Crystal, Theory, Remark, Electron injection barrier [eV]
Ta2B on AlN (10-10), ML-r²SCAN with HSE06 band edges, this method failed a lab check, 2.47
La on c-BN(110), ML-r²SCAN with HSE06 band edges, this method failed a lab check, 2.59